A fitted model's guesses for known or invented materials (not first-principles results).

BaSn₀.₅Ge₀.₅O₃/SrZr₀.₇₅Hf₀.₂₅O₃ interface on SrHfO₃(001) / an ML model of a dielectric-dependent hybrid + spin-orbit coupling (remark: this method failed a lab check) / valence-band edge of BaSn₀.₅Ge₀.₅O₃ above that of SrZr₀.₇₅Hf₀.₂₅O₃ 0.38 eV